According to ML-r²SCAN+rVV10, C10H16Cl2N2O4 in P21/c has a V/N of 9.3 Å^3/atom.

According to ML-DFT-r2SCAN, Sb2AsSi in P3 has a magnetic moment of 0.00 Bohr magnetons per atom.